Estimated by a model fitted to DFT

m-HfO₂, pair made of lanthanum incorporated on the hafnium sublattice and a hafnium vacancy by estimated HSE06 (remark: shallow levels aren't counted) → charge-state transition level (3−/5−) referenced to the VBM 2.56 eV